{"compound": "ordered Ga2Te1.5Se1.5", "space_group": "No. 62", "system": "(001) slab", "method": "ML-r²SCAN+rVV10", "estimated surface band gap [eV]": 1.44}
{"compound": "Ba5Sb4", "space_group": "No. 64", "system": "(001) slab", "method": "ML-r²SCAN+rVV10", "estimated surface band gap [eV]": 0.48}